Estimates for ideal, clean interfaces

compound, functional, separation work [J/m²]
titanium (10-11) (P63/mmc)/manganese antimonide (10-11) (P63/mmc) interface, ML-estimated r2SCAN+rVV10, 3.5